Neural-network predictions for possibly hypothetical materials.

ML-r²SCAN+U predicts that MgCo₂SbO₆ (R3, No. 146) (remark: without LO-TO splitting) has a highest Γ-point phonon frequency of 683 cm-1.

ML-r2SCAN gives the (110) facet of La₄SnSi (P2₁/m, No. 11) a surface energy per unit area of 0.83 J/m2.

ML-r2SCAN gives the (11-1) surface of Zr2Pd (C2/m) a surface energy per unit area of 1.75 J/m2.

ML-r²SCAN+rVV10 gives Cs12Te2SeI6 (I4/mmm) an effective mass of electrons of 0.39 m0.

ML-r²SCAN with HSE06 band edges gives BaGe on GaP(001) (remark: this method failed a lab check) an electron injection barrier of 1.06 eV.

ML-HSE06, on the structure from HSEsol predicts that Ca₂ZnO₂Cl₂ (C2/m, No. 12) has a HSE06 electronic dielectric constant of 3.11.

ML-HSE06 + spin-orbit coupling predicts that ZnSe/GaP on GaAs0.125P0.875(001) (remark: this method failed a lab check) has a barrier height for electrons going from ZnSe to GaP of 0.10 eV.

ML-r²SCAN+rVV10 gives BaNb₇O₉(001) on a NiSi₂(111) substrate (remark: this method failed a lab check) an interfacial work of separation of 1.22 J/m2.